# A fitted model's guesses for real and hypothetical materials (not first-principles results)

Q: What does ML-DFT (r2SCAN) give for a-SiMgOxNy (Si:Mg = 67:33, O:N = 81:19) (remark: a learned potential made the glass)?
A: The ΔEf is -2.52 eV atom⁻¹.

Task: estimate the ML-DFT (r2SCAN) result for Fe2Mn2BAs2 (310) (I4/m).
Answer: E_surf 0.99 J m-2

Task: estimate the ML-DFT (r2SCAN) result for KGe3As3 (Pnma).
Answer: Tr(κL)/3 of the isotopically pure material at 300 K (BTE, r2SCAN functional) 2.38 W m⁻¹ K⁻¹

Task: estimate the ML-DFT (r2SCAN) result for MgGa2TeS3 (R3).
Answer: static dielectric constant 8.6